Machine-learning estimates, not calculations

With surrogate HSE06 hybrid DFT, we obtain for F on C's site next to interstitial Ni in 4H-SiC [P63mc] (remark: shallow levels aren't counted) a trap level E_t − E_v (-/0) of 2.55 eV.
With ML-estimated r2SCAN meta-GGA, we obtain for Mnᵢ migration in bixbyite scandium(III) oxide (doubly positive) a migration barrier of 1.11 eV.